These calculated values have been blurred a little, so none is exact

Task: estimate the approximate HSE result for a pair made of substitutional titanium on the hafnium site and a lithium interstitial defect (Ti$_{\mathrm{Hf}}$–Li$_{\mathrm{i}}$) in monoclinic hafnium(IV) oxide in P2$_{1}$/c.
Answer: complex binding energy for (Ti$_{\mathrm{Hf}}$–Li$_{\mathrm{i}}$)[-] formed from Ti$_{\mathrm{Hf}}$[2-] + Li$_{\mathrm{i}}$[+] (energy released on pairing) 1.26 eV

Task: estimate the approximate HSE result for a pair made of substitutional fluorine on the carbon site and substitutional gallium on the silicon site (F$_{\mathrm{C}}$–Ga$_{\mathrm{Si}}$) in 4H-carborundum.
Answer: complex binding energy for neutral defects (energy released on pairing) 4.21 eV

Q: What does approximate HSE give for a pair made of substitutional yttrium on the aluminum site and a hydrogen interstitial defect (Y$_{\mathrm{Al}}$–H$_{\mathrm{i}}$) in sapphire (aluminum(III) oxide)?
A: The complex binding energy for (Y$_{\mathrm{Al}}$–H$_{\mathrm{i}}$)[-] formed from Y$_{\mathrm{Al}}$[0] + H$_{\mathrm{i}}$[-] (energy released on pairing) is 0.52 eV.

Q: What does approximate HSE give for a pair made of substitutional hafnium on the silicon site and substitutional magnesium on the silicon site (Hf$_{\mathrm{Si}}$–Mg$_{\mathrm{Si}}$) in α-quartz silicon(IV) oxide?
A: The complex binding energy for (Hf$_{\mathrm{Si}}$–Mg$_{\mathrm{Si}}$)[-] formed from Hf$_{\mathrm{Si}}$[0] + Mg$_{\mathrm{Si}}$[-] (energy released on pairing) is 0.04 eV.

Q: What does approximate HSE give for a pair made of a fluorine interstitial defect and a hydrogen interstitial defect (F$_{\mathrm{i}}$–H$_{\mathrm{i}}$) in c-elemental silicon?
A: The complex binding energy for Fermi level in the middle of the gap (energy released on pairing) is 0.67 eV.

Q: What does approximate HSE give for a pair made of substitutional arsenic on the nitrogen site and a fluorine interstitial defect (As$_{\mathrm{N}}$–F$_{\mathrm{i}}$) in wurtzite gallium mononitride in P6$_{3}$mc (remark: As_N–F_i can rearrange into a lower defect; the host may rearrange around As_N–F_i(+3); F_i can rearrange into a lower defect)?
A: The complex binding energy for (As$_{\mathrm{N}}$–F$_{\mathrm{i}}$)[3+] formed from As$_{\mathrm{N}}$[+] + F$_{\mathrm{i}}$[+] + h⁺ (energy released on pairing) is 3.01 eV.